Surrogate-model predictions

{"compound": "silicon", "system": "Co at an interstitial site in the first coordination shell of one Cu atom in an interstitial position", "method": "ML-predicted HSE06", "binding energy (positive if they attract) (between neutral defects) [eV]": 0.64}
{"compound": "tetragonal SrTiO3", "system": "B substituting for Ti and Ag at a site normally held by Sr side by side", "method": "ML-predicted HSE06", "association energy for Ag_Sr(+1) + B_Ti(+1) → Ag_Sr–B_Ti(+2) [eV]": 0.65}
{"compound": "cubic Y2O3", "system": "nearest-neighbor pair of N substituting for O and C in place of one O atom", "method": "ML-HSE06", "remark": "shallow levels aren't counted", "ε(0/-1) referenced to the valence band edge [eV]": 3.99}
{"compound": "4H-SiC", "system": "+1 state of the Ni interstitial", "method": "ML-predicted r2SCAN", "migration barrier [eV]": 1.57}
{"compound": "zinc-blende InP", "space_group": "F-43m", "system": "nearest-neighbor pair of indium in place of one phosphorus atom and iron in place of one indium atom", "method": "ML-HSE06", "binding energy (positive if they attract) (Fe_In(-1) + In_P(0) → Fe_In–In_P(-1)) [eV]": 1.01}
{"compound": "GeO2", "system": "Mo interstitial, q = +2, rutile", "method": "ML-predicted HSE06", "energy barrier for diffusion (excluding formation) [eV]": 1.55}
{"compound": "HfZrO4", "space_group": "Pc", "system": "manganese replacing a zirconium atom paired with silicon replacing a hafnium atom, an ordered alloy", "method": "surrogate HSE06", "fixed-charge binding energy for Mn_Zr(0) + Si_Hf(0) → Mn_Zr–Si_Hf(0) [eV]": 0.35}
{"compound": "wurtzite BeO", "system": "substitutional Ge on the Be sublattice paired with a missing O atom", "method": "surrogate HSE06", "binding energy (positive if they attract) (Fermi level at mid-gap) [eV]": 3.18}
{"compound": "InGaZnO4", "space_group": "P2/m", "system": "Mg on Zn's site next to Si on In's site, an ordered alloy", "method": "estimated HSE06", "binding energy for E_F pinned at the conduction band's bottom [eV]": 0.08}
{"compound": "wurtzite aluminum nitride", "system": "Mg substituting for Al next to the vanadium interstitial", "method": "estimated hybrid DFT (HSE06)", "association energy (Mg(Al)[-1] + vanadiumᵢ[0] -> (Mg(Al)–vanadiumᵢ)[-1], positive if bound) [eV]": 0.36}
{"compound": "A-type La2O3", "system": "Li_La-Sr_La pair", "method": "ML-HSE06", "stabilization energy of the pair in Li_La(-2) + Sr_La(-1) → Li_La–Sr_La(-3) [eV]": -0.07}
{"compound": "wurtzite GaN", "system": "complex of P substituting for N and an extra, interstitial Cl atom", "method": "ML-estimated HSE06", "neutral-state association energy [eV]": 0.26}
{"compound": "beta-Ga2O3", "space_group": "C2/m", "system": "Li on Ga's site next to Mo on Ga's site", "method": "ML-HSE06", "binding energy evaluated at the host's own trapped hole's level [eV]": -0.25}
{"compound": "SiGe, ordered as zinc blende (the real alloy is random)", "system": "single N interstitial in the first coordination shell of a vacant Ge site", "method": "ML-HSE06", "binding energy (attraction positive) for v_Ge(0) + N_i(+1) → v_Ge–N_i(+1) [eV]": 2.55}
{"compound": "rhombohedral LiTaO3", "system": "Ge_int carrying total charge +2", "method": "ML-estimated r2SCAN", "migration barrier [eV]": 1.34}
{"compound": "In0.5Ga0.5As, with In and Ga in alternate (001) planes (the real alloy is mostly random)", "system": "Si_Ga-O_i pair", "method": "ML-HSE06", "binding energy (positive if they attract) (Fermi level at the valence band's top) [eV]": 0.35}